| formula | method | remark | formation energy [eV/atom] |
|---|---|---|---|
| niobium silicon lanthanum oxide glass (Nb0.51Si0.45La0.04O2.235) | ML-DFT-r2SCAN | a learned potential made the glass | -2.8 |
| amorphous As31Ge11Se58 | ML-r²SCAN+D3 | a learned potential made the glass | -0.1 |
| amorphous Se68Al32 oxide | ML-DFT-r2SCAN | a learned potential made the glass | -2.0 |
| lanthanum tellurium oxide glass (La0.58Te0.42O1.71) | ML-DFT-r2SCAN | a learned potential made the glass | -2.6 |
| Se-As-Ge glass (22 at.% As and 6 at.% Ge, balance Se) | ML-r²SCAN+D3 | a learned potential made the glass | 0.0 |
| SiMgON glass (23.2 at.% Si, 19.8 at.% Mg, 38.8 at.% O and 18.3 at.% N) | ML-DFT-r2SCAN | a learned potential made the glass | -2.3 |
| SiTaON glass (28.3 at.% Si, 6.2 at.% Ta, 52.4 at.% O and 13.1 at.% N) | ML-DFT-r2SCAN | a learned potential made the glass | -2.5 |
| amorphous Al50Si26Mg24 oxide | ML-DFT-r2SCAN | a learned potential made the glass | -3.0 |